Machine-learning estimates, not calculations

{"compound": "anatase (titania)", "system": "nearest-neighbor As_Ti–In_Ti pair", "method": "ML-estimated HSE06", "binding energy of the complex for (As_Ti-In_Ti)⁻² from As_Ti⁻¹ + In_Ti⁻¹ (positive = bound) [eV]": 0.07}